# Machine-learning estimates for known or invented materials

We ran ML-r²SCAN with HSE06's shift on non-crystalline In21Ge21Te58 (remark: a learned potential made the glass; this method failed a lab check) and found that its estimated Tauc gap is 0.60 eV.
We ran ML-r²SCAN with HSE06's shift on non-crystalline Hf0.86Si0.14O0.8N0.8 (remark: a learned potential made the glass; this method failed a lab check) and found that its estimated Tauc gap is 3.39 eV.
When non-crystalline (SiO2)0.629(SrO)0.206(HfO2)0.134(Al2O3)0.031 is calculated with ML-r²SCAN with HSE06's shift (remark: a learned potential made the glass; this method failed a lab check), the estimated Tauc gap is 6.38 eV.
When non-crystalline Ni22Te64Se14 is calculated with ML-r²SCAN with HSE06's shift (remark: a learned potential made the glass; this method failed a lab check), the estimated Tauc gap is 0.89 eV.
When amorphous In21P5Se50S24 is calculated with ML-r²SCAN with HSE06's shift (remark: a learned potential made the glass; this method failed a lab check), the estimated Tauc gap is 1.60 eV.
When non-crystalline (SiO2)0.52(HfO2)0.32(ZrO2)0.16 is calculated with ML-r²SCAN with HSE06's shift (remark: a learned potential made the glass; this method failed a lab check), the estimated Tauc gap is 5.76 eV.
When amorphous Y48S39Al13 oxynitride with 41% N is calculated with ML-r²SCAN with HSE06's shift (remark: a learned potential made the glass; this method failed a lab check), the estimated Tauc gap is 4.02 eV.
We ran ML-r²SCAN with HSE06's shift on non-crystalline (Ta2O5)0.55(HfO2)0.264(SiO2)0.186 (remark: a learned potential made the glass; this method failed a lab check) and found that its estimated Tauc gap is 4.80 eV.
We ran ML-r²SCAN with HSE06's shift on amorphous Hf45Na31Sc24 oxide (remark: a learned potential made the glass; this method failed a lab check) and found that its estimated Tauc gap is 5.46 eV.
We ran ML-r²SCAN with HSE06's shift on non-crystalline Si0.6Ca0.29B0.11O0.793N0.574 (remark: a learned potential made the glass; this method failed a lab check) and found that its estimated Tauc gap is 5.20 eV.
When non-crystalline (Al2O3)0.471(MgO)0.529 is calculated with ML-r²SCAN with HSE06's shift (remark: a learned potential made the glass; this method failed a lab check), the estimated Tauc gap is 5.02 eV.
When non-crystalline In42Ge13S45 is calculated with ML-r²SCAN with HSE06's shift (remark: a learned potential made the glass; this method failed a lab check), the estimated Tauc gap is 0.71 eV.
When non-crystalline Zn25As11Se57S7 is calculated with ML-r²SCAN with HSE06's shift (remark: a learned potential made the glass; this method failed a lab check), the estimated Tauc gap is 1.68 eV.
We ran ML-r²SCAN with HSE06's shift on amorphous Nb65Si15Ir15Ta5 oxide (remark: a learned potential made the glass; this method failed a lab check) and found that its estimated Tauc gap is 3.98 eV.
When amorphous Co76B17Sr7 oxide is calculated with ML-r²SCAN with HSE06's shift (remark: a learned potential made the glass; this method failed a lab check), the estimated Tauc gap is 3.77 eV.
We ran ML-r²SCAN with HSE06's shift on non-crystalline (TeO2)0.936(Sc2O3)0.064 (remark: a learned potential made the glass; this method failed a lab check) and found that its estimated Tauc gap is 3.60 eV.